Surrogate-model predictions (not simulated directly)

Crystal  Symmetry  Method  Predicted band gap [eV]
Sr2MgIrO6  Fm-3m  ML-HSE  1.47